1. film of TiAlN2(001) [rock salt (100)] on NiBr2(0001): ML-r2SCAN+rVV10 (remark: this method failed a lab check) work of separation 1.06 J/m²
2. ordered VGe0.5Si1.5 (Pmmn): ML-DFT (r2SCAN) predicted band gap 0.00 eV
3. Ta3Ge2S2 (C2): ML-DFT (r2SCAN) shear modulus 79 GPa
4. amorphous La oxynitride with 29% N: ML-r2SCAN with HSE06's shift (remark: a learned potential made the glass; this method failed a lab check) predicted Tauc gap 2.83 eV